These calculated values have been blurred a little, so none is exact.

Here the trap level Et − Ev (1+/0) for a complex of a Sn substitutional and a S substitutional in diamond cubic Si is given by approximate DFT-HSE06 as about 1.0 eV.
Turning to a complex of an O-site vacancy and an O-site vacancy in rutile GeO₂ (P4₂/mnm), the approximate PBE0 trap level Et − Ev (2+/1+) amounts to 4.00 eV.
At the approximate PBE0 level, the trap level Et − Ev (0/1−) for Al on Hf's site next to Mg on Hf's site in HfZrO4 (Pc, an ordered alloy) (remark: the host may rearrange around Al_Hf–Mg_Hf(0); the host may rearrange around Al_Hf–Mg_Hf(-1)) is about 1.55 eV.
In this work, the trap level Et − Ev (2−/3−) for a complex of a Ta substitutional on Hf and a C substitutional on O in monoclinic HfO₂ (P2₁/c) (remark: at or just beyond a band edge in HSE06) at the approximate DFT-r2SCAN level is 4.61 eV.
For Ge on Si's site next to interstitial Cu in α-quartz SiO2 (P3221) (remark: the host may rearrange around Ge_Si–Cu_i(-1)), the trap level Et − Ev (1+/1−) expected from approximate DFT-r2SCAN is about 3.9 eV.
Evaluating the trap level Et − Ev (0/1−) for a complex of a S-site vacancy and a Ti substitutional on Mo in 2H-MoS₂ (P6₃/mmc) with approximate DFT-r2SCAN gives -0.65 eV.
Checked the approximate DFT-HSE06 trap level Et − Ev (1+/0) for a complex of a Si substitutional on Hf and an Al substitutional on Hf in ferroelectric orthorhombic HfO₂ (remark: the host may rearrange around Al_Hf–Si_Hf(+1)) and got 0.75 eV.
For N on O's site next to Si on Ga's site in InGaZnO4 (P2/m, an ordered alloy), the approximate PBE0 trap level Et − Ev (2+/1+) is 1.47 eV.
Approximate DFT-r2SCAN trap level Et − Ev (4+/3+) for a complex of F in an interstitial position and a C substitutional on O in m-HfO₂ (remark: C_O–F_i(+4) can rearrange into a lower defect; C_O–F_i(+3) can rearrange into a lower defect; C_O–F_i can rearrange into a lower defect): 0.9 eV.
Turning to Ge on Al's site in α-Al2O3 (R-3c) (remark: some electrons of Ge_Al(-3) may be the host's own), the approximate DFT-HSE06 trap level Et − Ev (1−/3−) amounts to 7.44 eV.
